Approximate values from a learned model for possibly hypothetical materials:

We ran ML-r2SCAN+rVV10 on HfS2 monolayer in contact with Bi (01-12) and found that its unrelaxed work of separation is 0.34 J/m². We ran ML-r2SCAN on AlB2Zr5 in I4/mcm and found that its formation energy is -0.46 eV per atom. When non-crystalline Si0.35C0.21N0.24H0.2 (density 2.621 g/cm³) is calculated with ML-r2SCAN+rVV10 (remark: a learned potential made the glass), the formation energy is -0.40 eV/atom. We ran ML-r2SCAN+rVV10 on Gd and Ba on each other's sites in BaGdTe2 in P63/mmc (charge: 0) and found that its energy to exchange two nearby atoms is 0.86 eV. We ran ML-r2SCAN on Fr4O5Ti in I4 and found that its estimated band gap is 2.46 eV. When CaCl6KY in P-31c is calculated with ML-r2SCAN+rVV10, the formation energy is -2.66 eV per atom. When Ca3Co2Cu6PdSn8 in Cmmm is calculated with ML-r2SCAN, the formation energy is -0.25 eV per atom. We ran ML-r2SCAN with HSE06 band edges on magnesium incorporated on the copper sublattice in ordered CuAlTe0.5S1.5 in C2 (defect formation energy minimized over growth conditions) (remark: further charges may be stable) and found that its formation energy with Fermi level in mid gap is 0.76 eV. When CaCs4H4S in I4/m is calculated with ML-HSE06, the estimated band gap is 3.78 eV. We ran ML-r2SCAN+rVV10 on C12H15N2O4Re in P-1 and found that its formation energy is -0.28 eV per atom. When non-crystalline Se56Ge35Si9 is calculated with ML-HSE06 (remark: a learned potential made the glass), the estimated gap without tail states is 2.13 eV. We ran ML-r2SCAN+rVV10 on a (110) slab of BeSb2Sn in I-42d and found that its ionization energy is 4.84 eV. We ran ML-r2SCAN with HSE06 band edges on strontium incorporated on the rubidium sublattice in Hf2O9Rb6Zr in Cmcm (defect formation energy minimized over growth conditions) (remark: further charges may be stable) and found that its formation energy with Fermi level in mid gap is -0.72 eV. When Rb3Y2ScSe6 in C2/m is calculated with ML-HSE06, the electronic permittivity is 4.97. We ran ML-r2SCAN+rVV10 on non-crystalline Ge38S27Te21Se14 (remark: a learned potential made the glass) and found that its Young's modulus is 22.5 GPa. We ran ML-r2SCAN on Mg7Zn6In3Ir7Pd2 in R3 and found that its phonon-limited resistivity at 300 K is 21.9 μΩ cm. When InGaAs (37.5% In)/InP grown on InAs(001) is calculated with ML-HSE06 + spin-orbit coupling (remark: this method failed a lab check), the hole barrier from the first layer into the second is 0.46 eV. We ran ML-r2SCAN with HSE06 band edges on iron incorporated on the indium sublattice in CaF5In in C2/c (defect formation energy minimized over growth conditions) (remark: further charges may be stable) and found that its formation energy with Fermi level in mid gap is -0.04 eV. We ran ML-r2SCAN with HSE06 band edges on a native oxygen interstitial in NbO4Tl3 in Imm2 (remark: further charges may be stable) and found that its transition level above valence band (+1/0) is 0.56 eV. When Rb10Sn3Pb2O10 in P-3 is calculated with ML-r2SCAN, the bulk modulus is 25.3 GPa. When a (112) slab of HgIn2Pd8 in C2/m is calculated with ML-RPBE, the adsorption energy of H by RPBE is -0.38 eV. We ran ML-r2SCAN+U+rVV10 on AgBr4CoK in I-4 and found that its electron effective mass is 23.3 electron masses. We ran ML-HSE06 + spin-orbit coupling on ZnO/In0.25Al0.75N on AlN(0001) (remark: this method failed a lab check) and found that its electron barrier from the first layer into the second is 0.41 eV. We ran ML-r2SCAN on Mo2Si2Tb3Ti in C2 (remark: 4f levels left out) and found that its estimated band gap is 0.00 eV.